Approximate values from a learned model for materials that may not exist (not first-principles results).

Formula	Symmetry	Functional	Abbe number (νd)
Li6Ta2O7	P-1	ML-r²SCAN+U shifted to the HSE06 gap	9.5